compound, method, remark, electron barrier [eV]
"Ta2B on Si(111), with segregated H", ML-r2SCAN with HSE06 band edges, this method failed a lab check, 0.4
N-terminated diamond(110) contacted by TiSi₂, ML-r2SCAN with HSE06 band edges, this method failed a lab check, 2.7